Estimated by a model fitted to DFT

| crystal | functional | remark | work of separation [J/m^2] |
|---|---|---|---|
| In(001) on an YB2(10-10) substrate | surrogate r2SCAN+rVV10 | - | 2.4 |
| P63/mmc Ru(10-10) on P-421c Pd4Se(001) | surrogate r2SCAN+rVV10 | - | 4.1 |
| LiPb(10-11) on a CuGaS2(101) substrate | surrogate r2SCAN+rVV10 | this method failed a lab check: work of separation | 1.3 |
| Au(100) on a SrCO3(001) substrate | surrogate r2SCAN+rVV10 | this method failed a lab check: work of separation | 0.5 |